Formula & Space group & Theory & Universal elastic anisotropy index \\
\hline
Ca4SiAs4 & P42/nmc & ML-r²SCAN+rVV10 & 0.24 \\